Estimated by a model fitted to DFT

With estimated r2SCAN+rVV10, we obtain for the Cu(111)/SrCaSi(100) interface (remark: this method failed a lab check: work of separation) a work of separation of 1.35 J/m². With estimated r2SCAN+rVV10, we obtain for the Hf$_{3}$Ge$_{2}$(110)/Ta$_{5}$Si$_{3}$(110) interface a work of separation of 4.44 J/m². With estimated r2SCAN+rVV10, we obtain for the TiSi(110)/InGaAs$_{2}$(100) [zincblende (110)] interface (remark: this method failed a lab check: work of separation) a work of separation of 1.45 J/m². With estimated r2SCAN+rVV10, we obtain for a film of AgMg(110) on CaCO$_{3}$(10−14) (remark: this method failed a lab check: a work of adhesion's change between two substrates) a work of separation of 0.73 J/m². With estimated r2SCAN+rVV10, we obtain for C2/m NbAs2(20-1) on I4/m Nb4N5(100) a work of separation of 1.79 J/m². With estimated r2SCAN+rVV10, we obtain for Immm V3B4(001) on R-3m B13C2(01-15) a work of separation of 4.58 J/m². Calculations on Pnma ZrPtGe(001) on R-3m YOF(01-12) with estimated r2SCAN+rVV10 (remark: this method failed a lab check: work of separation) yield a work of separation of 1.57 J/m². Calculations on Pt3Sn(111) on Si-ended W5Si3(110) (W5Si3 structure) with estimated r2SCAN+rVV10 (remark: this method has passed no lab check, and failed one on pairs that react) yield a work of separation of 2.91 J/m². With estimated r2SCAN+rVV10, we obtain for Os(0001) on GaN(10−10) (wurtzite structure) (remark: this method failed its lab check) a work of separation of 2.35 J/m². Calculations on I4/mmm In(001) on P-1 HfZrO4(110) [baddeleyite (110)] with estimated r2SCAN+rVV10 (remark: this method failed a lab check: work of separation) yield a work of separation of 0.79 J/m². With estimated r2SCAN+rVV10, we obtain for Ag(111) on Li2SiO3(100) (lithium metasilicate structure) (remark: this method failed a lab check: a work of adhesion's change between two substrates) a work of separation of 0.41 J/m². Calculations on the W$_{5}$Si$_{3}$(110)/LuNbO$_{4}$(010) interface with estimated r2SCAN+rVV10 (remark: this method failed a lab check: work of separation) yield a work of separation of 1.37 J/m².